Mg$_{16}$Al$_{48}$SiSn$_{7}$ [Imm2] by ML-DFT (r2SCAN) → plasma energy 4.56 eV
Sn$_{2}$Zn$_{7}$KCsAs$_{8}$ [I-42m] by ML-hybrid DFT (HSE06) → predicted band gap 0.50 eV
amorphous As12Sb16Ge15Se57 by an ML model of a learned potential → density 4.57 g/cm³
a-Ti$_{0.6}$Ga$_{0.4}$O$_{1.8}$/1L-MoS$_{2}$ gate stack by ML-r2SCAN with hybrid band edges (remark: a learned potential made the glass; this method failed a lab check) → conduction band discontinuity (Ti$_{0.6}$Ga$_{0.4}$O$_{1.8}$ relative to MoS$_{2}$) 0.86 eV
Pnma YScO3(001) on P4/nmm CaHBr(001) by ML-r2SCAN+rVV10 with HSE06 band edges → barrier height for holes going from YScO$_{3}$ to CaHBr 0.80 eV
In0.125Al0.875P/AlSb on GaAs(001) by ML-HSE06+SOC (remark: this method failed a lab check) → barrier height for holes going from In$_{0.125}$Al$_{0.875}$P to AlSb -1.55 eV
La$_{32}$Po$_{4}$Sb$_{15}$As$_{5}$ [I-4], (130) facet by ML-DFT (r2SCAN) → surface energy σ 0.82 J/m²
Cr2O3 [Pnma], (001) surface by ML-DFT (r2SCAN) → ionisation energy 5.27 eV
Ti$_{3}$HfO [Pm-3m], (110) facet by an ML model of the study of adsorption in HSE06 (starting from r2SCAN's structures) → HSE06 adsorption energy of CH$_{3}$ -0.44 eV
IrNaO$_{3}$ [R-3c], (10-14) facet by ML-DFT (r2SCAN) → ionisation energy 5.48 eV
BSn [Immm] by ML-r2SCAN+rVV10 → shear modulus of elasticity 51 GPa
RbGeO4 [I41/amd] by ML-r2SCAN, quasi-harmonic to first order → direction-averaged linear expansion coefficient α$_{L}$(300 K) computed with the r2SCAN functional 19.1 ppm/K
HfSi2O6 [C2/c] by ML-DFT (r2SCAN) → hole effective mass 3.5 m0
TiY$_{3}$BaBrO$_{7}$ [P3$_{1}$] by ML-DFT (r2SCAN) → r2SCAN-BTE orientationally averaged lattice thermal conductivity at 300 K in the isotopically pure limit 1.99 W/mK
Ga$_{3}$AuSc$_{6}$ [P2$_{1}$/m] by ML-DFT (r2SCAN) → plasma energy 1.53 eV
AlGaMg$_{6}$Li$_{6}$P$_{8}$ [F-43m], pair of Mg_P and P_Mg antisite defects, charge: 0 by ML-DFT (r2SCAN) → antisite pair formation energy (nearby sites) 3.91 eV
Au$_{2}$BaO$_{2}$ [I4$_{1}$/amd], (100) facet by ML-r2SCAN+rVV10 → ionisation energy 4.13 eV
Fm-3m BaF2(110) on P4/nmm LaCuOSe(102) by ML-r2SCAN+rVV10 (remark: this method failed a lab check) → work of interfacial separation 0.65 J/m²
a-Zr$_{0.63}$Ti$_{0.22}$Ba$_{0.15}$O$_{1.85}$ by ML-r2SCAN with HSE06's shift (remark: a learned potential made the glass; this method failed a lab check) → predicted Tauc gap 4.58 eV
Sn$_{2}$GeRuS$_{4}$ [Cc], boron substituting for germanium (BGe) by ML-hybrid DFT (HSE06) (remark: further charges may be stable) → (0/−) thermodynamic transition level above the valence band edge 0.26 eV
rhombohedral Ni$_{3}$C(01-12) deposited on cubic BeTe(110) by ML-r2SCAN+rVV10 with HSE06 band edges (remark: this method failed a lab check) → electron barrier height 1.47 eV
Cu(001) on BaF$_{2}$(110) by ML-r2SCAN+rVV10 with HSE06 band edges → electron barrier height 3.67 eV
TaSc$_{2}$C$_{2}$ [C2/c], (11-1) facet by ML-RPBE → C adsorption energy (RPBE) 0.82 eV
AlNb$_{3}$GeP [P-1] by ML-r2SCAN, quasi-harmonic to first order → direction-averaged linear expansion coefficient α$_{L}$(300 K) computed with the r2SCAN functional 7.5 ppm/K